The numbers that follow are not calculations or measurements: all are machine-learned estimates of what the specified method would give. Some random noise has been added.

For the binding energy of an empty Mo lattice site and the Cu adatom side by side in single-layer MoS2 (remark: all defects neutral), ML-estimated hybrid DFT (HSE06) yields 3.79 eV.
Property: work of separation; system: Cr(110) on TaN(001) (rock salt type) with 5.2e14 atoms/cm² of Ti between them (remark: not checked against measurements); ML-estimated DFT (r2SCAN) value: 2.74 J/m².
What does ML-estimated DFT (r2SCAN) give for the segregation energy per dopant atom of Yb on Ge(110) with an extra Fe atom between lattice sites at the interface (remark: an idealized interface)? about -2.3 eV.
Q: What is the ML-estimated hybrid DFT (HSE06) interstitial trapping energy (energy before capture minus energy after, neutral charge states throughout) for the defect in diamond cubic elemental silicon (Fd-3m, #227) made by adding the Fe_i defect to the vacancy-centred Zn4V cluster? A: 2.0 eV.
For the total neutral-cluster binding energy for the vacancy-centred Be2Bi2V cluster in diamond cubic Si (Fd-3m), the ML-estimated hybrid DFT (HSE06) value is 7.12 eV.
The ML-estimated hybrid DFT (HSE06) data give the complex binding energy for neutral defects (isolated defects minus complex) for the complex formed by Cl incorporated on the O sublattice and vanadium incorporated on the Ti sublattice in anatase titanium dioxide (I41/amd, tetragonal) as about 1.50 eV.
In the ML-estimated hybrid DFT (HSE06) description of the Se_S–F_S center in zinc blende ZnS, the binding energy (positive if they attract) (between neutral defects) is about 0.8 eV.
In the case of the La(001)-on-Hf-terminated orthorhombic perovskite-structured SrHfO3(101) interface carrying C at a dose of 4.5e14 cm^-2 (remark: this method failed a lab check: a work of adhesion's change between two substrates), the work of separation (relaxed separated slabs minus the joined interface, per unit area, with the impurity on its preferred side) from ML-estimated r2SCAN+rVV10 is 1.3 J/m².
Applied to the Au-vacancy pair (Au_i–v_O) in tetragonal stannous oxide, ML-estimated hybrid DFT (HSE06) gives the binding energy (positive if they attract) (between neutral defects) as 1.0 eV.
We consider B on Cu's site next to interstitial Cr in cuprite (Cu2O), for which the ML-estimated hybrid DFT (HSE06) binding energy (positive if they attract) (between neutral defects) is 2.7 eV.
For reference, the ML-estimated hybrid DFT (HSE06) pairing energy for neutral defects (positive = bound) for a cobalt–lithium defect pair (Co<sub>i</sub>–Li<sub>Si</sub>) in diamond cubic elemental silicon is 2.7 eV.
